Estimated by a model fitted to DFT

{"compound": "Ti5Si3(0001) on InSiTe3(0001)", "method": "ML-r²SCAN+rVV10", "remark": "this method failed a lab check: work of separation", "work of separation (WoS) [J/m^2]": 2.3}